At the ML-r2SCAN level, Sr3Ni3Te2S7 [P2_1, No. 4] shows an ε∞ (r2SCAN) of 9.7.

At the ML-r2SCAN level, Mg7BeGe7Sb2 [R3, No. 146] shows an ε∞ (r2SCAN) of 19.1.

At the ML-r2SCAN and r2SCAN+rVV10 level, CdSnTe2 (cadmium tin telluride) [P3m1, No. 156] shows a high-frequency relative permittivity of 12.7.

According to ML-PBEsol+U, Ca2GaVO6 (calcium gallium vanadium oxide) [C2/m, No. 12] has a high-frequency relative permittivity of 6.69.

At the ML-r2SCAN and HSE06 level, La8CuPd3O16 [P63/m] shows a high-frequency relative permittivity of 4.96.

At the ML-HSE06 level, Sr2VO3N [Pnma, No. 62] shows a high-frequency relative permittivity of 3.92.

At the ML-r2SCAN level, Ca3Cd2Sb2S2 [P1] shows an ε∞ (r2SCAN) of 8.6.

According to ML-r2SCAN, Y10S9N4 [P-6] has an ε∞ (r2SCAN) of 6.53.

According to ML-r2SCAN, KGa2Te6F9 [P1, No. 1] has an ε∞ (r2SCAN) of 5.10.

At the ML-HSE06 level, NaLi2TlSb4S8 [Pna21] shows a high-frequency relative permittivity of 7.33.

According to ML-r2SCAN, GeMoO5 [I-4, No. 82] has a high-frequency relative permittivity of 4.35.

At the ML-HSE06 level, Mg2AlO2(BO3) [Pbam, No. 55] shows a high-frequency relative permittivity of 2.81.